Estimates, from a fitted model

Columns: ML-estimated a lattice parameter [ångströms]; ML-estimated thermal conductivity [W/m·K]; ML-estimated Debye temperature θ_D [K]; ML-estimated bulk modulus B [GPa]; ML-estimated formation enthalpy [eV/atom]
Ti$_{0.94}$Fe$_{0.06}$ (space group P6/mmm, #191) is 5.416 11.4 381 109 -0.04
Ag$_6$PbO$_5$ (space group I4mm, #107) is 7.37 0.94 181 85 -0.35
Sc$_{0.94}$Pr$_{0.06}$PO$_4$ (space group I4$_1$/amd, #141) is 6.86 9.6 683 161 -3.30
Mn$_{1.4}$Al$_{0.6}$ (space group P4/mmm, #123) is 3.456 14.0 495 117 -0.23
YbCo$_2$S$_2$C (space group I4/mmm, #139) is 4.852 5.1 342 125 -0.81
KCdAs (space group P4/nmm, #129) is 4.544 2.35 222 31.3 -0.51
Ce0.77Sm0.23O1.9 (space group Fm-3m) is 5.630 6.4 439 190 -3.80
Zr3GaSb (space group P63/mmc) is 7.38 9.4 309 109 -0.82
K$_{0.27}$Ca$_{3.73}$As$_3$ (space group I-43d, #220) is 9.63 1.44 287 48.8 -1.23
FeAgSb (space group F-43m, #216) is 4.402 9.7 219 81 0.02
BaNa$_2$Nb$_2$MgO$_8$ (space group P-3m1, #164) is 5.166 1.76 448 98 -2.90
Ba0.91Ce0.09O6 (space group Pm-3m) is 7.59 1.10 218 25.1 -0.82
ZrGe (space group P6$_3$/mmc, #194) is 4.455 18.1 415 128 -0.92
TmNi4Ag (space group F-43m) is 6.45 30.5 332 151 -0.30
SrTi$_{0.93}$Ir$_{0.07}$O$_3$ (space group P4mm, #99) is 3.838 6.7 493 164 -3.38
CaCo$_{1.235}$Rh$_{0.0665}$Ir$_{0.5985}$As$_2$ (space group I4/mmm, #139) is 4.048 11.4 254 78 -0.66